{"formula": "MgCoSi", "sg": "Pnma", "xc": "ML-DFT-r2SCAN", "cohesive energy [eV atom⁻¹]": 4.00}
{"formula": "GeRu2Se4", "sg": "P1", "xc": "ML-r2SCAN+rVV10", "cohesive energy [eV atom⁻¹]": 4.44}
{"formula": "YAlN2", "sg": "Pmc21", "xc": "ML-r2SCAN+rVV10", "cohesive energy [eV atom⁻¹]": 6.06}
{"formula": "La4Te2C", "sg": "P4332", "xc": "ML-DFT-r2SCAN", "cohesive energy [eV atom⁻¹]": 5.19}
{"formula": "K9Zn2Cu3Sb2Cl29", "sg": "Ibam", "xc": "ML-r2SCAN+rVV10", "cohesive energy [eV atom⁻¹]": 3.06}
{"formula": "GaOTi3", "sg": "Cmcm", "xc": "ML-r2SCAN+rVV10", "cohesive energy [eV atom⁻¹]": 5.66}
{"formula": "Ta4Nb3Bi", "sg": "P4/mmm", "xc": "ML-DFT-r2SCAN", "cohesive energy [eV atom⁻¹]": 6.65}
{"formula": "Al3As19GaNa3Si15", "sg": "P31m", "xc": "ML-DFT-r2SCAN", "cohesive energy [eV atom⁻¹]": 3.71}